{"formula": "R-3m PtCoO2(0001)/Fm-3m Rb2Te(111) Schottky contact", "xc": "ML-r2SCAN+rVV10 with HSE06 band edges", "remark": "this method failed a lab check", "electron injection barrier [eV]": 0.2}
{"formula": "HfNb4Te2S6", "sg": "P63/mmc", "case": "(0001) surface", "xc": "ML-r2SCAN", "workfunction [eV]": 3.5}